{"compound": "BaSrP6W4O24", "space_group": "Pmm2", "method": "ML-HSE06, on the structure from r2SCAN+U, of the electrons alone, at long wavelengths", "n": 1.8}
{"compound": "Be2HfK2Br4F6", "space_group": "I4/mmm", "method": "ML-r2SCAN+rVV10 shifted to the HSE06 gap", "static refractive index n(0)": 1.6}
{"compound": "Nd3Ce8As7P2Se4", "space_group": "C2/m", "method": "ML-r2SCAN+rVV10", "elastic constant C66 [GPa]": 41}
{"compound": "Pd3InSc6EuS8", "space_group": "P4mm", "method": "ML-r2SCAN", "imaginary part of the dielectric constant at a wavelength of 633 nm": 6}
{"compound": "HfPbO4", "space_group": "I41md", "method": "ML-r2SCAN", "maximum k_t² [%]": 0.1}
{"compound": "Au2YSr2", "space_group": "C2/m", "method": "ML-r2SCAN", "density of states at the Fermi level [per eV per atom]": 0.7}
{"compound": "Au2Sr4BaO8", "space_group": "I4/mmm", "method": "ML-r2SCAN", "elastic constant C13 [GPa]": 44}
{"compound": "GaPd2Ba", "space_group": "Pmma", "method": "ML-r2SCAN", "lowest plasmon energy [eV]": 10}